a-ZrO2 with a crystalline NbTaN2 metal gate
functional: ML-r2SCAN meta-GGA
remark: a learned potential made the glass
work of adhesion Wad for rigid separation: 2.14 J/m²

SiGe (50% Ge)/SiGe (68.75% Ge) heterojunction, coherently strained to (001)-oriented Ge
functional: ML-HSE06 + SOC
remark: this method failed a lab check
valence band offset ΔEv (positive if lower in Si0.3125Ge0.6875): -0.10 eV

a-Al0.56La0.23B0.21O0.529N0.647
functional: ML-r2SCAN meta-GGA
remark: a learned potential made the glass
dielectric constant κ (static): 13.6

Hf4Al3Ga3Ni4Sb6 (R-3m), Al migration by the interstitial mechanism, charge: 3, path: the easiest
functional: ML-r2SCAN on a learned potential's paths
migration barrier Em: 1.05 eV

Ru(0001)/B-terminated ScB2(0001) stack
functional: ML-r2SCAN+rVV10
remark: this method failed a lab check
ideal work of separation: 5.91 J/m²

SrAlO(PO4) (#14)
functional: ML-r2SCAN+U and HSE06
high-frequency dielectric constant ε∞: 2.51

ErLaAl2O6 (#2)
functional: ML-r2SCAN meta-GGA
electronic contribution to the dielectric constant from r2SCAN: 4.00

amorphous Zr70P20Ga10
functional: ML-r2SCAN meta-GGA
remark: a learned potential made the glass
ρ: 6.26 g/cm3

SiMo (P21/m)
functional: ML-r2SCAN meta-GGA
estimated band gap: 0.00 eV

Sr3NiInO6 (#15)
functional: ML-HSE06 hybrid DFT
estimated band gap: 2.32 eV

CsHB2P2O9 (#14)
functional: ML-HSE06 hybrid DFT
high-frequency dielectric constant ε∞: 2.36

TiP2O7 (#205)
functional: ML-r2SCAN meta-GGA
high-frequency dielectric constant ε∞: 3.37

In2AsP (#122), O incorporated on the P sublattice
functional: ML-r2SCAN+rVV10 with HSE06 band edges
remark: further charges may be stable
(0/+) donor level above the valence band: 0.87 eV

HfMo2O8(110) surface (#15)
functional: ML-r2SCAN meta-GGA
surface formation energy: 0.54 J/m²

Pd(111) on Mo2C(101) (ζ-Fe2N structure)
functional: ML-r2SCAN+rVV10
remark: this method failed a lab check
ideal work of separation: 3.98 J/m²

CaSc2S4 (Cmcm), temperature: 300
functional: ML-r2SCAN+rVV10
isotopically pure average lattice thermal conductivity at 300 K (r2SCAN, BTE): 4.0 W m⁻¹ K⁻¹

Ba8Au2Ga (#8)
functional: ML-r2SCAN meta-GGA
shear modulus μ: 6.1 GPa

PdGa7Ge2Bi2 (I4/mmm)
functional: ML-HSE06 hybrid DFT
estimated band gap: 0.00 eV

RuIrO5 (#12)
functional: ML-r2SCAN+rVV10
formation energy per atom: -0.89 eV atom⁻¹

YAuGe (#186)
functional: ML-r2SCAN meta-GGA
remark: without LO-TO splitting
top zone-centre optical mode: 201 cm^-1

a-Sb21Sn28Se51
functional: ML-r2SCAN+rVV10
remark: a learned potential made the glass
energy of formation ΔEf: -0.22 eV atom⁻¹

a-SiO2/a-HfO2 (oxide layer: 50% Mg + 50% Nd)
functional: ML-r2SCAN meta-GGA
remark: a learned potential made the glass; this method failed a lab check; the HfO2 is largely crystalline
ΔVth: -0.476 V

β-Al0.25Ga1.75O3/β-In0.5Ga1.5O3 on β-Ga2O3(001)
functional: an ML model of a dielectric-dependent hybrid + SOC
remark: this method failed a lab check
valence band offset ΔEv (positive if lower in β-In0.5Ga1.5O3): -0.12 eV

Sr3Mg5Mn5Pb2O15 (#15)
functional: ML-r2SCAN+U and HSE06
static dielectric constant κ: 20.4

RuB2 contact to O-terminated diamond(111)
functional: ML-r2SCAN meta-GGA
interfacial energy: -3.89 J/m²

Ga13Sb8P5 (#82), Sb on the Ga site
functional: ML-HSE06 hybrid DFT
remark: further charges may be stable
acceptor ionization energy (-/0): 1.27 eV

CdSiP2 (I-42d), (112) surface
functional: an ML model of the study of adsorption in HSE06+D4 (starting from r2SCAN+rVV10's structures)
oxygen adsorption energy E_ads at the HSE06-D4 level: -0.15 eV

B2O2S(-111) surface (#2)
functional: ML-r2SCAN meta-GGA
surface formation energy: 0.14 J/m²

La6InBi2Te3(001) surface (#12)
functional: ML-r2SCAN+rVV10
surface formation energy: 0.98 J/m²

amorphous 91.3TeO2-6.5Nb2O5-2.2Al2O3 (mol%)
functional: ML-r2SCAN+rVV10
remark: a learned potential made the glass
tensile modulus: 49.5 GPa

SiGe (25% Ge)/SiGe (96.875% Ge) heterojunction, coherently strained to (001)-oriented Si
functional: ML-HSE06 + SOC
remark: this method failed a lab check
conduction band offset ΔEc (positive if lower in Si0.75Ge0.25): 0.30 eV

a-SiO2/a-HfO2 (oxide layer: 75% Po + 25% Al)
functional: ML-r2SCAN meta-GGA
remark: a learned potential made the glass; this method failed a lab check; the HfO2 is largely crystalline
ΔVth: -0.754 V